These calculated values have been blurred a little, so none is exact

crystal	system	method	barrier to migration along the (0 0 1) plane [eV]
hexagonal boron nitride	Al_i migration, q=+1	approximate r2SCAN	0.22